Task: estimate the ML-r²SCAN+rVV10 result for the (010) surface plane of TlDyHgSe₃ [Cmcm] (remark: 4f levels left out).
Answer: E_vac − E_VBM 4.68 eV

Q: What does ML-r²SCAN+rVV10 give for the (010) surface of Cs4B9S9 [P-1]?
A: The E_vac − E_VBM is 4.69 eV.